# Properties predicted by machine learning for real and hypothetical materials

ML-DFT (r2SCAN) predicts that the (100) face of SmPdIr (space group Pnma) has a surface energy σ of 1.58 J/m².